{"compound": "P63/mmc La(0001) on I-4 InPS4(100)", "method": "ML-r2SCAN+rVV10 with HSE06 band edges", "remark": "this method failed a lab check", "electron barrier [eV]": 1.21}
{"compound": "CsCrBr3", "space_group": "Pbcn", "method": "ML-r2SCAN+U+rVV10", "electron effective mass [electron masses]": 6.3}